Neural-network predictions for known or invented materials (not first-principles results).

Crystal; Theory; Remark; Separation energy per unit area [J/m²]
2L-HfTeS; ML-r²SCAN+rVV10; this method failed a lab check; 0.278
2L-CoMoAsO6; ML-r²SCAN+rVV10; this method failed a lab check; 0.474